compound	space group	system	method	remark	result
Sr3GeO	Pnma, orthorhombic	As dopant on a Ge site (As_{Ge})	ML-HSE06	further charges may be stable	trap level Et − Ev (+/0) 0.7 eV
Ti4Ta2BaC8F2	P3, trigonal	-	ML-r2SCAN	-	predicted Eg 0.0 eV